Rough figures, taken from calculations and perturbed at random

With approximate HSE06, we obtain for a hafnium–oxygen divacancy in monoclinic HfO<sub>2</sub> (space group P2<sub>1</sub>/c, #14) (remark: the host may rearrange around v_Hf–v_O(+1); the host may rearrange around v_Hf–v_O(0)) a (0/1+) level relative to the valence band maximum of 1.5 eV.
With approximate HSE06, we obtain for C replacing O neighboring a Na interstitial in α-quartz SiO<sub>2</sub> (remark: C_O–Na_i(+1) is lower with its parts further apart) a (0/1+) level relative to the valence band maximum of 3.73 eV.